| Compound | Space group | Functional | Result |
|---|---|---|---|
| MgSnAs2 | P2_1/c | ML-HSE06 | magnetic moment 0.000 μB/atom |
| KPbCrF6 | P3 | ML-r²SCAN+U shifted to the HSE06 gap | predicted onset above band gap 0.232 eV |